Machine-learned estimates follow: all values approximate what the named method would give, and none is a calculation or measurement. Some random noise has been added.

The ML-predicted DFT (r2SCAN) result for the interface segregation energy (referenced to the dopant inside the semiconductor, negative if the best interface site attracts it) of H at an interstitial site at the interface of Sc$_5$Sn$_3$ (relaxed from COD 8104090) on Si (100) (remark: an idealized interface) is -1.8 eV.
Modelling the Se_Si substitutional defect in the interfacial region of TiCu$_2$Al/Si (110) (remark: an idealized interface) with ML-predicted DFT (r2SCAN), one finds that the segregation energy (final minus initial energy as the dopant leaves the semiconductor interior for the best interface site) is about -2.4 eV.
In the ML-predicted DFT (r2SCAN) description of one Cu atom in an interstitial position where Na meets SiGe (110) (remark: an idealized interface), the segregation energy (minimum dopant energy over interface sites minus its energy within the semiconductor) is -0.97 eV.
Estimated best-site segregation energy (interface minus semiconductor interior) for a single Be atom replacing Si located at the Si (111)/MgPd boundary (remark: an idealized interface) (ML-predicted DFT (r2SCAN)): -2.0 eV.
According to ML-predicted DFT (r2SCAN), the solute segregation energy (energy with the dopant at its preferred interface site less that with it in the semiconductor) for an interstitial Ag atom at the interface that SiGe (100) forms with Pt$_2$Si (remark: an idealized interface) equals -2.5 eV.
Estimated energy of segregation (dopant at the optimal interface site minus dopant in the semiconductor) for an extra Ta atom between lattice sites placed at the Fe (bcc)-on-Ge (110) interface (remark: an idealized interface) (ML-predicted DFT (r2SCAN)): -3.6 eV.
For a single Pd interstitial in the interfacial region of Yb/Si (111) (remark: an idealized interface), the segregation energy (best interface site versus semiconductor bulk, negative values favour pile-up) expected from ML-predicted DFT (r2SCAN) is about -2.52 eV.
The value we adopt for the ML-predicted DFT (r2SCAN) interfacial segregation energy of an interface between a-SiO$_2$ and SiGe$_3$ (001) containing a substitutional Be atom (remark: an idealized interface; a learned potential made the glass) is -1.0 eV.
